# Values estimated by a neural network for possibly hypothetical materials

compound	space group	system	method	remark	result
Fd-3m Ge(110) on F-43m ZnS(100)	-	-	ML-r2SCAN+rVV10	-	interface dipole (ID) -0.52 eV
rhombohedral GeC (germanium carbide)	R3m	-	ML-DFT-r2SCAN	-	maximum k_t² 0.02 %
orthorhombic TaTi4V3Rh4W4	Pmmn	-	ML-DFT-r2SCAN	-	550 nm reflectance 60.6 %
trigonal V10Ag9Sb5O42	P31m	-	ML-DFT-r2SCAN	-	elastic stiffness C33 101 GPa
monoclinic La16Mg2In12Cu3	C2/m	-	ML-DFT-r2SCAN	-	θCW 29 K
tetragonal UNiC2	P4/nmm	-	ML-DFT-r2SCAN	-	largest local moment 1.25 μ_B
Co3Ru	I4/mmm	-	ML-DFT-r2SCAN	probably metallic, and in good metals electrons carry most of the heat	lower limit of lattice thermal conductivity 1.24 W/(m K)
KCuU2V2Zn12	P21/c	N on Zn's site	ML-r2SCAN, against HSE06's band edges	-	distance of the deepest charge transition level from the closer band edge 0.433 eV